Surrogate-model predictions

Crystal	Functional	Remark	Interfacial work of separation [J/m²]
Pm-3m TmTl(110) on P63/mmc MoTe2(0001)	estimated r²SCAN+rVV10	this method failed a lab check: work of separation	1
orthorhombic IrGe(011)/tetragonal MgGeP$_{2}$(100) interface	estimated r²SCAN+rVV10	this method failed a lab check: work of separation	1.9
P3121 IrGe4(10-11) on Fm-3m La(111)	estimated r²SCAN+rVV10	-	2.8
monoclinic Cu$_{6}$Sn$_{5}$(110)/cubic MgAg(100) interface	estimated r²SCAN+rVV10	-	2
orthorhombic AlInN$_{2}$(010) [wurtzite (10-10)]/cubic RuSi(100) interface	estimated r²SCAN+rVV10	-	2.3
V(110)–Mo$_{2}$C(110) interface	estimated r²SCAN+rVV10	this method has passed no lab check, and failed one on pairs that react	5
P63/mmc Mo2GaC(0001) on P63/mmc BN(0001)	estimated r²SCAN+rVV10	this method failed a lab check: work of separation	0.9
hexagonal Mg(10$\bar{1}$1)/trigonal La$_{2}$O$_{2}$S(01$\bar{1}$1) interface	estimated r²SCAN+rVV10	this method failed a lab check: work of separation	0.7
tetragonal HfO$_{2}$(001)/cubic NaI(100) interface	estimated r²SCAN+rVV10	-	0.3
P63/mcm Zr5Al3C(10-10) on P-6m2 MoP(10-10)	estimated r²SCAN+rVV10	-	3.3
monoclinic Hf$_{2}$Te(100)/orthorhombic NiSi(001) interface	estimated r²SCAN+rVV10	-	2.2
cubic KBr(110)/cubic SrTiO$_{3}$(110) interface	estimated r²SCAN+rVV10	-	0.6
Pbam Ru5Si3(010) on P63/mmc Mg(0001)	estimated r²SCAN+rVV10	-	2.8
orthorhombic W$_{2}$C(111)/cubic Yb(100) interface	estimated r²SCAN+rVV10	-	2.7
tetragonal Ti$_{5}$Se$_{4}$(110)/orthorhombic ScGe$_{2}$(010) interface	estimated r²SCAN+rVV10	-	1.3
orthorhombic CaSO$_{4}$(010)/cubic SrO(100) interface	estimated r²SCAN+rVV10	-	0.6